Estimates from a network trained on simulations

BAl31Sb16P16 (space group C2), (11-1) surface plane by ML-DFT-r2SCAN => γ_surf 0.80 J m-2
La5Ga2Al (space group I4/mcm), (101) surface by ML-RPBE => E_ad of C using RPBE 1.44 eV
Fe6Ni29P6Ir9 (space group I41md), (101) surface plane by ML-DFT-r2SCAN => γ_surf 2.16 J m-2
Tm2O2S(0001) [P-3m1] covered by ZnS(110) [F-43m] by ML-r²SCAN+rVV10 (remark: this method failed a lab check) => work of separation 0.62 J m-2
C2/c ZnSiO3(100) on R-3m Sb2Te3(0001) by ML-r²SCAN+rVV10 with HSE06 band edges => valence band offset E_v(ZnSiO3) − E_v(Sb2Te3) -2.13 eV
S86As14 glass by ML-r²SCAN+rVV10 (remark: a learned potential made the glass) => formation energy per atom 0.04 eV per atom
ScW2Fe9 (space group R-3m), (10-17) surface plane by ML-DFT-r2SCAN => N adsorption energy (r2SCAN) -2.04 eV
Hf2Ga/AlN(0001) by ML-r²SCAN with HSE06 band edges (remark: this method failed a lab check) => electron barrier height 2.50 eV
Mg2Si(110) [Fm-3m] covered by MoO3(100) [Pnma], lattice match 2 by ML-r²SCAN+rVV10 with HSE06 band edges => valence band offset E_v(MoO3) − E_v(Mg2Si) -2.75 eV
FeAs (space group P63/mmc), (20-21) surface plane by an ML model of the study of adsorption in HSE06 (starting from r²SCAN's structures) => HSE06-calculated hydrogen adsorption energy ΔE_H -0.26 eV
Na2CeMgZn3I3Br11 (space group P1) by ML-r²SCAN+rVV10 => valence-band hole effective mass 3.6 m0
CrTcB (space group Fddd) by ML-DFT-r2SCAN => orientation-averaged linear expansion coefficient α(300 K) 6.2 10⁻⁶/K
Mg2NbMoO6 (space group P21/m) by ML-HSE06, on the structure from r²SCAN+U => ε_inf 5.04
Na4Pr4Sn4Se3S9 (space group P3m1) by ML-r²SCAN+rVV10 => valence-band hole effective mass 0.67 m0
monoclinic KFe(SO4)F by ML-DFT-HSE06 => ε_inf 2.43
Sc4GeTe2 (space group I-42d) by ML-SCAN => estimated band gap 0.00 eV
CuScO(AsO4) (space group Pnma) by ML-r²SCAN+U and HSE06 => ε_inf 3.55
Be/N-terminated diamond(001) by ML-DFT-r2SCAN => interface energy E_int 1.78 J m-2
C2H7NO3S (space group P1) by ML-r²SCAN+rVV10 => bulk modulus K 18.7 GPa
FeRu3 (space group Cmmm), (021) surface plane by ML-DFT-r2SCAN => WF 4.62 eV
NaCl3 (space group Pnma), at T = 300 K by ML-r²SCAN+rVV10 => phonon thermal conductivity of the isotopically pure crystal 0.84 W/(m·K)
KPdAsS4 (space group P42/mnm) by ML-r²SCAN+rVV10 => bulk modulus K 16.3 GPa
TlSbS2 (space group R-3) by ML-DFT-r2SCAN => conduction-band effective mass 0.56 m0
In2O3-GeO2-SnO2-ZnO glass (31.4 mol% SnO2, 25.8 mol% In2O3 and 11.3 mol% ZnO, balance GeO2) by ML-DFT-r2SCAN (remark: a learned potential made the glass) => static k value 13.7